Surrogate-model predictions

Compound & Functional & Remark & Work of interfacial separation [J m⁻²] \\
\hline
NiGe(101) [Pnma]/Ru2B3(10-10) [P6_3/mmc] interface & ML-r²SCAN+rVV10 & - & 3.52 \\
Ti6Ge5(010) [Ibam]/SrO(100) [Fm-3m] interface & ML-r²SCAN+rVV10 & this method failed a lab check: work of separation & 1.11 \\
IrO2(100) [P4_2/mnm]/TaMoN(001) [P4/nmm] interface & ML-r²SCAN+rVV10 & - & 3.03 \\
Pt2Si3(0001) [P6_3/mmc]/ZnF2(110) [P4_2/mnm] interface & ML-r²SCAN+rVV10 & this method failed a lab check: work of separation & 0.97 \\
Mg2NF(101) [I4_1/amd]/Sr3BiN(100) [Pm-3m] interface & ML-r²SCAN+rVV10 & - & 0.81 \\
I4/mmm TiAl3(101) on R-3m BaGeF6(01-12) & ML-r²SCAN+rVV10 & this method failed a lab check: work of separation & 1.14 \\
ScAs(100) [Fm-3m]/KErS2(10-14) [R-3m] interface & ML-r²SCAN+rVV10 & this method failed a lab check: work of separation & 0.52 \\
P63/mmc TiSe(10-10) on Fd-3m LiGa(100) & ML-r²SCAN+rVV10 & - & 1.13 \\
ZrIr3(100) [Pm-3m]/TiAl(101) [P4/mmm] interface & ML-r²SCAN+rVV10 & - & 5.75 \\
NdMg2(111) [Fd-3m]/AlTi4N3(0001) [P6_3/mmc] interface & ML-r²SCAN+rVV10 & - & 2.94 \\
P-3m1 PtTe2(0001) on P-6m2 MoP(10-11) & ML-r²SCAN+rVV10 & - & 1.53 \\
Ca2PI(0001) [R-3m]/ZrS2(0001) [P-3m1] interface & ML-r²SCAN+rVV10 & - & 0.14 \\